These calculated values have been blurred a little, so none is exact.

If approximate DFT-r2SCAN is used for H as an interstitial at the interface of Al0.5Ga0.5As on GaAs(001) (1.56×10¹⁴ per cm²), the resulting segregation energy E_seg from the Al0.5Ga0.5As interior is about 0.10 eV.
The entry for Ga on In's site next to interstitial O in bixbyite In2O3 (Ia-3) records the approximate DFT-HSE06 pair binding energy for neutral defects (isolated defects minus complex) as 0.7 eV.
With approximate r2SCAN+rVV10, the unrelaxed work of adhesion for the TaC(100)/1L-BiOI junction is about 0.09 J/m2.
In approximate DFT-HSE06, the pair binding energy for neutral defects (isolated defects minus complex) associated with the Mg_Zn–N_O center in wurtzite ZnO (P6_3mc) is -0.23 eV.
Based on approximate LDA (VASP, on a learned potential's structure), the segregation energy normalized by the number of defects for the Cu Σ13(134) GB with substitutional S at the small-volume site is estimated at -0.8 eV.
The entry for F_i at the Si0.5Ge0.5/Ge(001) heterointerface (impurity sheet density 1.55×10¹⁴ cm⁻²) (remark: the alloy is an ordered stand-in) records the approximate DFT-HSE06 site energy inside Si0.5Ge0.5 with respect to that inside Ge as about -0.02 eV.
The approximate DFT-r2SCAN number for the 2D migration barrier in the (0 0 1) plane of Pt migration by the interstitial mechanism in WSe2 (P63/mmc, bulk 2H, charge 0) is about 1.09 eV.
Modelling N replacing As at the interface between Al0.25Ga0.75As and the GaAs(001) substrate (impurity sheet density 0.78×10¹⁴ cm⁻²) with approximate DFT-r2SCAN, one finds that the segregation energy E_seg from the GaAs interior is -0.4 eV.
Applied to chlorine interstitial migration in LaAlO3 (R-3c, rhombohedral, +1 charge state), approximate DFT-r2SCAN gives the 3D migration barrier as 1.41 eV.
For the energy of segregation from the bulk for sample 1 of silicon contacted by amorphous Co0.50Si0.50 with the Si atom at site 2 of plane 1 (adjacent to 3 Co and 4 Si) replaced by B, the approximate HSE06 + spin-orbit coupling value is -0.6 eV.
The segregation energy E_seg from the Al0.5Ga0.5As interior obtained with approximate DFT-HSE06 for In in place of Al or Ga at the interface of Al0.5Ga0.5As on GaAs(001) (1.56×10¹⁴ per cm²) is 0.0 eV.
Applied to Se in place of As at the interface of AlAs on GaAs(001) (1.56×10¹⁴ per cm²), approximate DFT-HSE06 gives the segregation energy E_seg from the AlAs interior as -0.08 eV.
Using approximate r2SCAN+rVV10, we find that the interfacial work of separation for Sb(0001) on VB(111) (CrB structure) is about 1.30 J/m2.
In the approximate DFT-HSE06 description of Li_i at the Si0.75Ge0.25/Si(001) heterointerface (impurity sheet density 1.69×10¹⁴ cm⁻²) (remark: the alloy is an ordered stand-in), the E_rel of an interstitial in the Si0.75Ge0.25 interior vs. the main interface site is 0.0 eV.
As for the 2D heterostructure phosphorene/MoSSe, the conduction band offset ΔE_c (positive if lower in the bottom layer) with approximate r2SCAN+rVV10 with HSE06 band edges comes out at about -0.3 eV.
The pair binding energy for (C_O–Ge_Zr)•••• from C_O•••• + Ge_Zr× (isolated defects minus complex) obtained with approximate DFT-r2SCAN for the C_O–Ge_Zr center in baddeleyite (ZrO2) (remark: the host may rearrange around C_O(+4)) is 2.45 eV.
Based on approximate DFT-HSE06, the conduction band offset ΔE_c (positive if lower in Si) for the interface of Si0.75Ge0.25 grown on (110) silicon (remark: the alloy is an ordered stand-in) is estimated at about -0.11 eV.
